Values estimated by a neural network for known or invented materials

Task: estimate the ML-r2SCAN meta-GGA result for Cs2K4O3 (Cc).
Answer: vibrational free energy (100 K) 19.7 meV/atom

Task: estimate the ML-r2SCAN+rVV10 result for Ni5Te3S2O15 (Pmna).
Answer: vibrational free energy (100 K) 73.9 meV/atom

Task: estimate the ML-r2SCAN+U result for Cs2CaMn4Cu5N12O4 (Im-3).
Answer: vibrational free energy (100 K) 66.7 meV/atom

Q: What does ML-r2SCAN meta-GGA give for InAc3N4 (P3m1)?
A: The vibrational free energy (100 K) is 38.6 meV/atom.

Task: estimate the ML-r2SCAN meta-GGA result for Li10Sc3SbSe8 (I-4).
Answer: vibrational free energy (100 K) 36.3 meV/atom

Task: estimate the ML-r2SCAN+rVV10 result for AuGaTe (C2/m).
Answer: vibrational free energy (100 K) 12.3 meV/atom

Task: estimate the ML-r2SCAN meta-GGA result for Ba3CaHfO6 (R-3c).
Answer: vibrational free energy (100 K) 43.7 meV/atom

Task: estimate the ML-r2SCAN meta-GGA result for HfAu6Al (C2/m).
Answer: vibrational free energy (100 K) 9.8 meV/atom